triclinic SrBSi5O2N7 (P1) by ML-HSE06 hybrid DFT → electronic contribution to the dielectric constant 3.55
orthorhombic HgZn6SrO8 (Amm2) by ML-HSE06 hybrid DFT → electronic contribution to the dielectric constant 4.07
monoclinic Ca2BaB8TeN4O12 (C2/m) by ML-HSE06 hybrid DFT → electronic contribution to the dielectric constant 3.04
rhombohedral CaLi4P2 (R-3m) by ML-r2SCAN meta-GGA → clamped-ion permittivity ε∞ computed with the r2SCAN functional 6.71
tetragonal Cd2KCs2Cl7 (I4/mmm) by ML-r²SCAN+rVV10 and PBEsol+U → electronic contribution to the dielectric constant 3.05
Sr4O4Te3 (Amm2) by ML-r2SCAN meta-GGA → electronic contribution to the dielectric constant 6.29
Sr5CaAl2O8F2 (Fmm2) by ML-HSE06 hybrid DFT → electronic contribution to the dielectric constant 3.06
trigonal Na2SrCaH12Ir2 (P3) by ML-r2SCAN meta-GGA → electronic contribution to the dielectric constant 3.65
rhombohedral TiRaO3 (R3m) by ML-r2SCAN meta-GGA → clamped-ion permittivity ε∞ computed with the r2SCAN functional 5.16
rhombohedral UY3Rb3S8 (R-3m) by ML-r²SCAN and r²SCAN+rVV10 → electronic contribution to the dielectric constant 4.43
CaHg2Mg3F12 (P1) by ML-r2SCAN meta-GGA → clamped-ion permittivity ε∞ computed with the r2SCAN functional 2.43
monoclinic Ag2Ba2Te3 (C2/m) by ML-r2SCAN meta-GGA → clamped-ion permittivity ε∞ computed with the r2SCAN functional 7.34